## BeAlPSe(11-20) surface (R3m, rhombohedral), from the bulk band edges
ML-HSE06 results
VBM depth below vacuum: 6.2 eV

## CaCd3AgH7F18 (P2, monoclinic)
ML-r2SCAN results
conduction-band effective mass: 6 m0

## Hf2ZrO6(311) surface (Pbcn, orthorhombic)
ML-r2SCAN+U results
surface energy per unit area: 1.5 J/m^2

## Hf2CO2(0001) surface (P-3m1, trigonal)
ML-r2SCAN+rVV10 results
VBM depth below vacuum: 5.3 eV